Calculated results with some random noise added

At the approximate HSE06 level, Ta replacing a Hf atom in HfO2 in Pca21 (remark: some electrons of Ta_Hf(-4) may be the host's own; some electrons of Ta_Hf(-5) may be the host's own; Ta_Hf(-5) may not be converged) shows a (-4/-5) level measured from the valence band maximum of 5.7 eV.